# Neural-network predictions for possibly hypothetical materials

ML-r2SCAN run on Ti6Sn2As [P-62m, #189] finished: density of states at the Fermi level = 0.514 per eV per atom
ML-r2SCAN run on CoPd6Zr5 [Immm, #71] finished: density of states at the Fermi level = 0.661 per eV per atom
ML-r2SCAN run on MgCaPt4Al2 [Cmcm, #63] finished: density of states at the Fermi level = 0.322 per eV per atom
ML-r2SCAN run on Zn2Ag20Pd3Ru2Rh15 [R-3m, #166] finished: density of states at the Fermi level = 0.697 per eV per atom
ML-r2SCAN run on La4Ni2Cu5 [P2/m] finished: density of states at the Fermi level = 0.677 per eV per atom
ML-r2SCAN run on TiRhB3 [Cmcm, #63] finished: density of states at the Fermi level = 0.231 per eV per atom
ML-r2SCAN run on Y3ZnC [R-3m, #166] finished: density of states at the Fermi level = 0.637 per eV per atom
ML-r2SCAN run on MgPt3B [R-3m, #166] finished: density of states at the Fermi level = 0.223 per eV per atom
ML-r2SCAN run on Sc3Pd4Ca [R-3m, #166] finished: density of states at the Fermi level = 0.556 per eV per atom
ML-r2SCAN run on Sr11Ni6Sn5Sb3Au2 [F-43m, #216] finished: density of states at the Fermi level = 0.411 per eV per atom
ML-r2SCAN+rVV10 run on Ba5In4Sn4Br2 [R-3m] finished: density of states at the Fermi level = 0.113 per eV per atom
ML-r2SCAN run on Sc5CoN2 [Pbam, #55] finished: density of states at the Fermi level = 0.346 per eV per atom
ML-r2SCAN run on Zn10Ga3Sn3 [Fmm2, #42] finished: density of states at the Fermi level = 0.302 per eV per atom
ML-r2SCAN run on Nd3Bi [Pm-3m, #221] finished: density of states at the Fermi level = 1.11 per eV per atom
ML-r2SCAN run on Sr5Ga [P4/mmm] finished: density of states at the Fermi level = 0.74 per eV per atom
ML-r2SCAN run on ScCu2Ge2 [P4/nmm, #129] finished: density of states at the Fermi level = 0.306 per eV per atom
ML-r2SCAN run on Sc5Au11 [Cm, #8] finished: density of states at the Fermi level = 0.377 per eV per atom
ML-r2SCAN+rVV10 run on YSb [Fm-3m, #225] finished: density of states at the Fermi level = 0.110 per eV per atom
ML-r2SCAN run on Ti4Ni5In [P4/mmm, #123] finished: density of states at the Fermi level = 0.83 per eV per atom
ML-r2SCAN run on Ca2Sn3In [Imm2] finished: density of states at the Fermi level = 0.407 per eV per atom
ML-r2SCAN run on Sr2In2Si [C2/m, #12] finished: density of states at the Fermi level = 0.319 per eV per atom
ML-r2SCAN run on NiInGa [P4/nmm] finished: density of states at the Fermi level = 0.433 per eV per atom
ML-r2SCAN run on Sc2Te3 [R-3, #148] finished: density of states at the Fermi level = 0.0679 per eV per atom
ML-r2SCAN run on La4Ag3Sn [Pmm2, #25] finished: density of states at the Fermi level = 0.82 per eV per atom
ML-r2SCAN run on CaW2Pd4 [I4/mmm, #139] finished: density of states at the Fermi level = 0.702 per eV per atom
ML-r2SCAN run on Rh2B29 [Imm2] finished: density of states at the Fermi level = 0.094 per eV per atom
ML-r2SCAN run on Cu2Au6Zn [C2/m, #12] finished: density of states at the Fermi level = 0.271 per eV per atom
ML-r2SCAN run on V6InAl [Pm-3, #200] finished: density of states at the Fermi level = 0.699 per eV per atom
ML-r2SCAN run on Hf5NiSn3 [P2_1, #4] finished: density of states at the Fermi level = 0.72 per eV per atom
ML-r2SCAN run on Cr3Ag8MoAs4Pd18 [Immm, #71] finished: density of states at the Fermi level = 0.402 per eV per atom
ML-r2SCAN run on TiAl3Zn2Ga6Sn4 [I4/mmm, #139] finished: density of states at the Fermi level = 0.388 per eV per atom
ML-r2SCAN run on Ba6Y6In4Sn12Ir5 [P-3m1, #164] finished: density of states at the Fermi level = 0.446 per eV per atom